Values estimated by a neural network (not simulated directly):

niobium-tin on top of cadmium selenide (0001) was studied in ML-r2SCAN, where its interface energy per unit area equals 0.34 J m-2.
Within ML-r2SCAN, titanium diantimonide on top of In₂AsP (001) is found to have an interface energy per unit area of 0.73 J m-2.
Within ML-r2SCAN, RhPb₂ on top of diamond (100) is found to have an interface energy per unit area of 4.51 J m-2.
Within ML-r2SCAN, antimony on top of AlGaN₂ (101̄0) is found to have an interface energy per unit area of 1.69 J m-2.
Within ML-r2SCAN, V5Si3 on SiGe(001) is found to have an interface energy per unit area of 1.68 J m-2.
Within ML-r2SCAN, TiZn₃ on top of silicon (100), with interfacial Te is found to have an interface energy per unit area of 0.74 J m-2.
scandium phosphide on top of zinc sulfide (001) was studied in ML-r2SCAN, where its interface energy per unit area equals -0.13 J m-2.
titanium trialuminide on top of In₂AsP (001) was studied in ML-r2SCAN, where its interface energy per unit area equals 0.78 J m-2.
NbPt2 on AlGaAs2(110) was studied in ML-r2SCAN, where its interface energy per unit area equals 0.86 J m-2.
Pt₂Sn₃ on top of aluminum phosphide (001) was studied in ML-r2SCAN, where its interface energy per unit area equals 0.83 J m-2.
Cr3B4 on CdS(000-1) was studied in ML-r2SCAN, where its interface energy per unit area equals 1.64 J m-2.
Within ML-r2SCAN, ZrRh₃ on top of zinc selenide (001) is found to have an interface energy per unit area of 0.35 J m-2.
Ti₂Pd₃ on top of zinc sulfide (110) was studied in ML-r2SCAN, where its interface energy per unit area equals 0.38 J m-2.
La₃Sn₇ on top of α-Ga₂O₃ (0001) was studied in ML-r2SCAN, where its interface energy per unit area equals -1.66 J m-2.
Cr3Ga on Si(111), with segregated Sc was studied in ML-r2SCAN, where its interface energy per unit area equals 0.42 J m-2.
Au on GaN(000-1) was studied in ML-r2SCAN, where its interface energy per unit area equals 1.14 J m-2.
vanadium diantimonide on top of 4H-SiC (0001) was studied in ML-r2SCAN, where its interface energy per unit area equals 1.63 J m-2.
Within ML-r2SCAN, Zr₅Ge₃ on top of β-Ga₂O₃ (2̄01) is found to have an interface energy per unit area of -2.90 J m-2.
VPt2 on β-Ga2O3(001) was studied in ML-r2SCAN, where its interface energy per unit area equals 1.66 J m-2.
Within ML-r2SCAN, HfGa₃ on top of cadmium sulfide (101̄0) is found to have an interface energy per unit area of 0.44 J m-2.
La₂Ni₃ on top of SiGe (110) was studied in ML-r2SCAN, where its interface energy per unit area equals -1.38 J m-2.
V3Rh on 6H-SiC(0001) was studied in ML-r2SCAN, where its interface energy per unit area equals 1.74 J m-2.
Within ML-r2SCAN, cobalt on top of Ga₂AsSb (001) is found to have an interface energy per unit area of 1.72 J m-2.
Within ML-r2SCAN, ZrRu on top of AlGaAs₂ (001) is found to have an interface energy per unit area of 0.75 J m-2.